Within ML-r2SCAN+rVV10 with HSE06 band edges, Pm-3m NdCd(110) on P3121 GaAsO4(01-12) (remark: this method failed a lab check; 4f levels left out) is found to have an n-type Schottky barrier of 0.51 eV.
the NiSi2 (110) [Fm-3m]/FeGa3 (111) [P4_2/mnm] contact was studied in ML-r2SCAN+rVV10 with HSE06 band edges (remark: this method failed a lab check), where its n-type Schottky barrier equals 0.28 eV.
Within ML-r2SCAN+rVV10 with HSE06 band edges, the TiAl (110) [P4/mmm]/NaInSe2 (10-14) [R-3m] contact (remark: this method failed a lab check) is found to have an n-type Schottky barrier of -0.07 eV.
the NiAl (110) [Pm-3m]/WSe2 (0001) [P6_3/mmc] contact was studied in ML-r2SCAN+rVV10 with HSE06 band edges (remark: this method failed a lab check), where its n-type Schottky barrier equals 0.63 eV.
Within ML-r2SCAN+rVV10 with HSE06 band edges, the ScB2 (10-11) [P6/mmm]/SiO2 (101) [P4_12_12] contact (remark: this method failed a lab check) is found to have an n-type Schottky barrier of 2.66 eV.
Within ML-r2SCAN+rVV10 with HSE06 band edges, the Co2MnSi (110) [Fm-3m]/MgSiAs2 (110) [I-42d] contact (remark: this method failed a lab check) is found to have an n-type Schottky barrier of 0.53 eV.
Within ML-r2SCAN+rVV10 with HSE06 band edges, the Ni2Si (101) [Pnma]/ZrO2 (101) [P4_2/nmc] contact (remark: this method failed a lab check) is found to have an n-type Schottky barrier of 1.76 eV.
Within ML-r2SCAN+rVV10 with HSE06 band edges, the Al (100) [Fm-3m]/BeF2 (10-11) [P3_121] contact (remark: this method failed a lab check) is found to have an n-type Schottky barrier of 2.88 eV.
Within ML-r2SCAN+rVV10 with HSE06 band edges, the Sr2Nb5O9 (001) [P4/mmm]/MgB7 (010) [Imma] contact (remark: this method failed a lab check) is found to have an n-type Schottky barrier of 1.09 eV.
the HfTe2 (0001) [P-3m1]/HgF2 (111) [Fm-3m] contact was studied in ML-r2SCAN+rVV10 with HSE06 band edges (remark: this method failed a lab check), where its n-type Schottky barrier equals 0.02 eV.
the Tl (10-11) [P6_3/mmc]/InAs (100) [F-43m] contact was studied in ML-r2SCAN+rVV10 with HSE06 band edges (remark: this method failed a lab check), where its n-type Schottky barrier equals -0.28 eV.
the ZrN (100) [Fm-3m]/ZnF2 (100) [P4_2/mnm] contact was studied in ML-r2SCAN+rVV10 with HSE06 band edges (remark: this method failed a lab check), where its n-type Schottky barrier equals 0.51 eV.
Within ML-r2SCAN+rVV10 with HSE06 band edges, I41/amd YSi2(001) on Fm-3m BaO(100), fit 2 (remark: this method failed a lab check) is found to have an n-type Schottky barrier of 0.43 eV.
Pm-3m YAg(100) on R3c Ag3AsS3(11-20) was studied in ML-r2SCAN+rVV10 with HSE06 band edges (remark: this method failed a lab check), where its n-type Schottky barrier equals 0.95 eV.
Within ML-r2SCAN+rVV10 with HSE06 band edges, the LaZn5 (10-10) [P6/mmm]/Ca3BN3 (110) [P4/mmm] contact (remark: this method failed a lab check) is found to have an n-type Schottky barrier of 0.24 eV.
the TiW (110) [Fd-3m] [bcc (110)]/SrY2O4 (101) [Pnma] contact was studied in ML-r2SCAN+rVV10 with HSE06 band edges (remark: this method failed a lab check), where its n-type Schottky barrier equals 1.11 eV.